Formula & Symmetry & Case & Theory & Remark & Result \\
\hline
Si30Zr70 metallic glass & - & - & ML-r2SCAN & a learned potential made the glass & density 5.9 g/cc \\
In0.8125Al0.1875As/In0.875Al0.125P on InP(001) & - & - & ML-HSE06 + SOC & this method failed a lab check & conduction band offset Ec(second layer) − Ec(first layer) 0.4 eV \\
titanium(IV) pyrophosphate (TiP2O7) & Pa-3, No. 205 & (100) face, from the bulk band edges & ML-HSE06 & - & IP 11.0 eV \\
Co3U2O8 & Pnnm, No. 58 & - & ML-r²SCAN+U+rVV10 & - & estimated E_gap 1.6 eV \\